Estimates for ideal, clean interfaces

With surrogate r2SCAN+rVV10, we obtain for Cu2GeS3(010) [Cc] grown on Y6WO12(10-11) [R-3] an interface separation energy of 1.12 J/m^2.
Calculations on Pm-3m PrB6(111) on P63/mmc Pt2B(0001) with surrogate r2SCAN+rVV10 yield an interface separation energy of 2.92 J/m^2.
Calculations on VH2(111) [Fm-3m] grown on HfMo2(100) [Fd-3m] with surrogate r2SCAN+rVV10 yield an interface separation energy of 3.45 J/m^2.
Calculations on P63/mmc Nb4AlC3(0001) on P4/mmm MnPt(101) with surrogate r2SCAN+rVV10 yield an interface separation energy of 4.23 J/m^2.
Calculations on VN(001) (rock salt type) with a Pt(001) overlayer with surrogate r2SCAN+rVV10 (remark: this method has passed no lab check, and failed one on pairs that react) yield a work of interfacial separation per unit area of 2.66 J/m^2.
With surrogate r2SCAN+rVV10, we obtain for W2C(111) [Pbcn] grown on Os(0001) [P63/mmc] an interface separation energy of 5.06 J/m^2.
Calculations on ScB12(110) [Fm-3m] grown on TiSi2(021) [Cmcm] with surrogate r2SCAN+rVV10 yield an interface separation energy of 2.87 J/m^2.
With surrogate r2SCAN+rVV10, we obtain for TiB2(0001) [P6/mmm] grown on ZnSe(110) [F-43m] (remark: this method failed a lab check: work of separation) an interface separation energy of 2.79 J/m^2.
Calculations on SrVO3(110) (cubic perovskite type) with a Re(0001) overlayer with surrogate r2SCAN+rVV10 (remark: this method has passed no lab check, and failed one on pairs that react) yield a work of interfacial separation per unit area of 1.63 J/m^2.
Calculations on P63/mcm Y5Si3(10-10) on I41md NbAs(101) with surrogate r2SCAN+rVV10 yield an interface separation energy of 2.78 J/m^2.
With surrogate r2SCAN+rVV10, we obtain for Li-terminated LiAlO2(101) (γ-LiAlO2 type) with a La(111) overlayer (remark: this method failed a lab check: a work of adhesion's change between two substrates) a work of interfacial separation per unit area of 0.89 J/m^2.
Calculations on Ag(111) [Fm-3m] grown on SrMg2Sb2(0001) [P-3m1] with surrogate r2SCAN+rVV10 (remark: this method failed a lab check: work of separation) yield an interface separation energy of 1.12 J/m^2.
Calculations on C-terminated W2C(110) (ζ-Fe2N type) with a Ti(0001) overlayer with surrogate r2SCAN+rVV10 (remark: this method has passed no lab check, and failed one on pairs that react) yield a work of interfacial separation per unit area of 5.37 J/m^2.
With surrogate r2SCAN+rVV10, we obtain for Fm-3m ThGe(100) on P63/mmc Hf(10-10) an interface separation energy of 2.77 J/m^2.
Calculations on Pd7Se4(100) [P21212] grown on LaMg3(100) [Fm-3m] with surrogate r2SCAN+rVV10 yield an interface separation energy of 3.28 J/m^2.
Calculations on PrHg(110) [Pm-3m] grown on Ni3Sn4(100) [C2/m] with surrogate r2SCAN+rVV10 yield an interface separation energy of 2.5 J/m^2.
With surrogate r2SCAN+rVV10, we obtain for Fd-3m MgAl2O4(100) on I4mm BaSrTi2O6(110) [perovskite (100)] an interface separation energy of 2.15 J/m^2.
With surrogate r2SCAN+rVV10, we obtain for ZrPtGe(101) [Pnma] grown on ScS(100) [Fm-3m] an interface separation energy of 1.67 J/m^2.
With surrogate r2SCAN+rVV10, we obtain for P63/mmc Os(10-11) on Pm-3m HoHg(100) an interface separation energy of 4.09 J/m^2.
With surrogate r2SCAN+rVV10, we obtain for SrPd5(0001) [P6/mmm] grown on NbRh3(110) [Pm-3m] an interface separation energy of 4.45 J/m^2.
Calculations on ScSe(100) [Fm-3m] grown on W(110) [Im-3m] with surrogate r2SCAN+rVV10 yield an interface separation energy of 1.96 J/m^2.
With surrogate r2SCAN+rVV10, we obtain for CuS(0001) [P63/mmc] grown on Co(100) [Fm-3m] an interface separation energy of 3.2 J/m^2.
Calculations on C2/m NbAs2(20-1) on C2/c BiO2(11-1) with surrogate r2SCAN+rVV10 (remark: this method failed a lab check: work of separation) yield an interface separation energy of 1.49 J/m^2.
Calculations on YB2(11-20) [P6/mmm] grown on Cu2WS4(001) [I-42m] with surrogate r2SCAN+rVV10 (remark: this method failed a lab check: work of separation) yield an interface separation energy of 1.59 J/m^2.